Properties predicted by machine learning for possibly hypothetical materials (not calculations)

We ran ML-r2SCAN+rVV10 on the orthorhombic Al2TiO5(010)/cubic BAs(110) interface (remark: this method failed a lab check) and found that its work of separation is 1.0 J/m².
We ran ML-r2SCAN+rVV10 on F-43m ZnS(110) on Fd-3m Ge(110), fit 2 (remark: this method failed a lab check) and found that its work of separation is 1.4 J/m².
We ran ML-r2SCAN+rVV10 on P-3m1 Sc2C(0001) on I-42d MgGeAs2(001) (remark: this method failed a lab check) and found that its work of separation is 2.9 J/m².
When the cubic La2Zr2O7(110)/cubic NaBr(110) interface is calculated with ML-r2SCAN+rVV10 (remark: this method failed a lab check), the work of separation is 0.5 J/m².
We ran ML-r2SCAN+rVV10 on the cubic NdB6(111)/cubic Sr3SnO(100) interface (remark: this method failed a lab check) and found that its work of separation is 1.3 J/m².
When I4/mmm WSi2(110) on R-3c Al2O3(0001), fit 2 is calculated with ML-r2SCAN+rVV10 (remark: this method failed a lab check), the work of separation is 1.3 J/m².
We ran ML-r2SCAN+rVV10 on the tetragonal InBi(001)/orthorhombic IrGe(001) interface (remark: this method failed a lab check) and found that its work of separation is 1.3 J/m².
We ran ML-r2SCAN+rVV10 on the tetragonal MoSi2(110)/cubic Pd(111) interface (remark: this method failed a lab check) and found that its work of separation is 4.5 J/m².